Surrogate-model predictions

| Compound | Space group | System | Method | Remark | Result |
|---|---|---|---|---|---|
| wurtzite GaN | P63mc | Cl on N's site next to a vacancy of N | estimated HSE06 | - | Eb (isolated defects minus complex) for Fermi level in the middle of the gap -0.58 eV |
| α-quartz SiO2 | - | complex formed by a Cu atom occupying a Si lattice site and a Na interstitial | ML-HSE06 | shallow levels aren't counted | (-/2-) defect level below the bottom of the conduction band 3.28 eV |
| 4H-SiC | - | Vac_C-mediated S_C diffusion, singly negative | estimated r2SCAN | - | migration barrier 3.7 eV |
| CuAu-I ordered In0.5Ga0.5As | - | complex formed by a Na atom occupying an In lattice site and a Ga vacancy defect, an ordered alloy | ML-estimated HSE06 | - | Eb (isolated defects minus complex) for neutral defects 1.06 eV |
| monoclinic HfO2 | - | Vac_O-mediated As_O diffusion, triply positive | ML-estimated HSE06 | - | migration barrier 2.72 eV |
| α-Al2O3 | R-3c, no. 167 | complex formed by a Cu interstitial and a Ni interstitial | ML-predicted HSE06 | - | Eb (isolated defects minus complex) for Fermi level at the conduction band minimum 0.83 eV |
| hexagonal La2O3 | P-3m1, no. 164 | complex formed by an As atom occupying a La lattice site and a C atom occupying a La lattice site | ML-HSE06 | shallow levels aren't counted | (5-/7-) defect level above the top of the valence band 4.72 eV |
| wurtzite ZnO | P63mc, no. 186 | complex formed by a Ge atom occupying a Zn lattice site and a Be interstitial | estimated HSE06 | - | Eb (isolated defects minus complex) for neutral defects 0.71 eV |
| monoclinic ZrO2 | P21/c, no. 14 | complex formed by a Li atom occupying a Zr lattice site and a F interstitial | ML-predicted HSE06 | - | Eb (isolated defects minus complex) for Fermi level at the conduction band minimum -0.05 eV |
| ordered zincblende Si0.5Ge0.5 | - | interstitial Re (Re_i) diffusion, doubly positive | ML-predicted HSE06 | - | migration barrier 1.48 eV |
| cubic CeO2 | - | complex formed by a P atom occupying a Ce lattice site and a P atom occupying an O lattice site | estimated HSE06 | shallow levels aren't counted | (6+/4+) defect level above the top of the valence band 1.51 eV |
| Cu2O | Pn-3m | Sb on Cu's site next to interstitial C | ML-estimated HSE06 | - | Eb (isolated defects minus complex) for (Sb_Cu-C_i) (q = +2) from Sb_Cu (q = +2) + C_i (q = 0) 0.5 eV |
| diamond cubic Si | - | complex formed by a Cl interstitial and a F interstitial | ML-predicted HSE06 | shallow levels aren't counted | (2+/0) defect level below the bottom of the conduction band 0.92 eV |
| bulk 2H-WSe2 | - | interstitial Sb (Sb_i) diffusion, singly negative | ML-estimated r2SCAN | - | migration barrier 1.05 eV |
| beta-Ga2O3 | C2/m | interstitial Cu next to interstitial O | ML-HSE06 | - | Eb (isolated defects minus complex) for Fermi level in the middle of the gap 0.36 eV |
| h-BN | P63/mmc, no. 194 | complex formed by a Be atom occupying a B lattice site and a Cl interstitial | ML-estimated HSE06 | shallow levels aren't counted | (0/2-) defect level above the top of the valence band 4.55 eV |